# Properties predicted by machine learning for known or invented materials

PbZr0.25Ti0.75O3/PbTiO3 on SrTiO3(001) was studied in an ML model of a dielectric-dependent hybrid + SOC (remark: this method failed a lab check), where its hole barrier from the first layer into the second equals -0.06 eV.
the SrZrO3/KTaO3 heterojunction, strained to LaScO3 (001) was studied in an ML model of a dielectric-dependent hybrid + SOC (remark: this method failed a lab check), where its hole barrier from the first layer into the second equals -0.44 eV.
the β-(Al0.25Ga0.75)2O3/β-(In0.25Ga0.75)2O3 heterojunction, strained to β-In0.25Ga1.75O3 (−201) was studied in an ML model of a dielectric-dependent hybrid + SOC (remark: this method failed a lab check), where its hole barrier from the first layer into the second equals -0.20 eV.
Within an ML model of a dielectric-dependent hybrid + SOC, LaAl0.75Lu0.25O3/Ba0.5Sr0.5Hf0.75Ti0.25O3 on SrTiO3(001) (remark: this method failed a lab check) is found to have a hole barrier from the first layer into the second of 0.50 eV.
the Ba0.5Ca0.5TiO3/Ba0.5Sr0.5ZrO3 heterojunction, strained to SrTiO3 (001) was studied in an ML model of a dielectric-dependent hybrid + SOC (remark: this method failed a lab check), where its hole barrier from the first layer into the second equals 0.64 eV.
Within an ML model of a dielectric-dependent hybrid + SOC, the PbTiO3/Y0.5Bi0.5Al0.25Sc0.75O3 heterojunction, strained to SrTiO3 (001) (remark: this method failed a lab check) is found to have a hole barrier from the first layer into the second of 0.10 eV.
β-AlGaO3/β-Al0.25In0.25Ga1.5O3 on β-Al1.25Ga0.75O3(001) was studied in an ML model of a dielectric-dependent hybrid + SOC (remark: this method failed a lab check), where its hole barrier from the first layer into the second equals -0.20 eV.
Within an ML model of a dielectric-dependent hybrid + SOC, the β-Ga2O3/β-(Al0.75In0.25)2O3 heterojunction, strained to β-AlGaO3 (010) (remark: this method failed a lab check) is found to have a hole barrier from the first layer into the second of 0.21 eV.
the β-Al0.5In0.5GaO3/β-Ga2O3 heterojunction, strained to β-Al0.25Ga1.75O3 (010) was studied in an ML model of a dielectric-dependent hybrid + SOC (remark: this method failed a lab check), where its hole barrier from the first layer into the second equals 0.25 eV.
Within an ML model of a dielectric-dependent hybrid + SOC, the BiAl0.75Lu0.25O3/PbTiO3 heterojunction, strained to Ba0.5Pb0.5TiO3 (001) (remark: this method failed a lab check) is found to have a hole barrier from the first layer into the second of -0.58 eV.
Within an ML model of a dielectric-dependent hybrid + SOC, the LaSc0.75Y0.25O3/LaSc0.5In0.5O3 heterojunction, strained to SrZrO3 (001) (remark: this method failed a lab check) is found to have a hole barrier from the first layer into the second of -0.04 eV.
the β-(Al0.25Ga0.75)2O3/β-Al0.75In0.25GaO3 heterojunction, strained to β-Al0.75In0.5Ga0.75O3 (−201) was studied in an ML model of a dielectric-dependent hybrid + SOC (remark: this method failed a lab check), where its hole barrier from the first layer into the second equals -0.01 eV.
the Na0.5Ag0.5TaO3/NaNbO3 heterojunction, strained to GdScO3 (001) was studied in an ML model of a dielectric-dependent hybrid + SOC (remark: this method failed a lab check), where its hole barrier from the first layer into the second equals 0.37 eV.
the KNbO3/Ba0.5Sr0.5TiO3 heterojunction, strained to Ba0.5Pb0.5TiO3 (001) was studied in an ML model of a dielectric-dependent hybrid + SOC (remark: this method failed a lab check), where its hole barrier from the first layer into the second equals -0.22 eV.
the NaTa0.25Nb0.75O3/SrTi0.75Ge0.25O3 heterojunction, strained to NdScO3 (001) was studied in an ML model of a dielectric-dependent hybrid + SOC (remark: this method failed a lab check), where its hole barrier from the first layer into the second equals -0.12 eV.
the Ca0.5Pb0.5Zr0.75Sn0.25O3/LaAl0.25Sc0.75O3 heterojunction, strained to LaScO3 (001) was studied in an ML model of a dielectric-dependent hybrid + SOC (remark: this method failed a lab check), where its hole barrier from the first layer into the second equals 0.91 eV.
K0.5Ag0.5Ta0.5Nb0.5O3/KTaO3 on LaScO3(001) was studied in an ML model of a dielectric-dependent hybrid + SOC (remark: this method failed a lab check), where its hole barrier from the first layer into the second equals 0.29 eV.
La0.5Y0.5Sc0.25In0.75O3/SrHfO3 on LaScO3(001) was studied in an ML model of a dielectric-dependent hybrid + SOC (remark: this method failed a lab check), where its hole barrier from the first layer into the second equals 0.64 eV.
the Ba0.5Sr0.5HfO3/SrZr0.75Ti0.25O3 heterojunction, strained to BaSnO3 (001) was studied in an ML model of a dielectric-dependent hybrid + SOC (remark: this method failed a lab check), where its hole barrier from the first layer into the second equals -0.20 eV.
the BaSnO3/PbHfO3 heterojunction, strained to SrHf0.25Ge0.75O3 (001) was studied in an ML model of a dielectric-dependent hybrid + SOC (remark: this method failed a lab check), where its hole barrier from the first layer into the second equals -1.52 eV.
Within an ML model of a dielectric-dependent hybrid + SOC, the BaSnO3/LaSc0.75In0.25O3 heterojunction, strained to LaSc0.75In0.25O3 (001) (remark: this method failed a lab check) is found to have a hole barrier from the first layer into the second of -0.58 eV.
the YScO3/Ba0.5Pb0.5Zr0.5Ge0.5O3 heterojunction, strained to BaGeO3 (001) was studied in an ML model of a dielectric-dependent hybrid + SOC (remark: this method failed a lab check), where its hole barrier from the first layer into the second equals -0.44 eV.
the β-Al0.5In0.5GaO3/β-Al1.25In0.5Ga0.25O3 heterojunction, strained to β-Al1.25In0.5Ga0.25O3 (010) was studied in an ML model of a dielectric-dependent hybrid + SOC (remark: this method failed a lab check), where its hole barrier from the first layer into the second equals 0.36 eV.
Within an ML model of a dielectric-dependent hybrid + SOC, the BiAl0.25Lu0.75O3/Ba0.5Ca0.5SnO3 heterojunction, strained to YInO3 (001) (remark: this method failed a lab check) is found to have a hole barrier from the first layer into the second of 1.66 eV.